At the ML-HSE06 + spin-orbit coupling level, Al0.25Ga0.75Sb/In0.8125Ga0.1875As0.8125Sb0.1875 on GaSb(001) shows a predicted band gap of In$_{0.8125}$Ga$_{0.1875}$As$_{0.8125}$Sb$_{0.1875}$ of 0.131 eV.

According to ML-r2SCAN, Sb$_{2}$MoO$_{6}$ (space group P4$_{2}$/mnm, no. 136) has an effective mass of the electron polaron of 1.91 m₀.

At the ML-r2SCAN shifted to the HSE06 gap + spin-orbit coupling level, Tl$_{3}$MgIn$_{3}$Br$_{8}$ (space group I422, no. 97) shows a long-wavelength Δn of 0.059.

At the ML-HSE06 level, oxygen-site fluorine (F$_{O}$) in lithium dimolybdate (space group P-1, no. 2) (remark: further charges may be stable) shows a (0/-) thermodynamic transition level below the conduction band edge of 0.23 eV.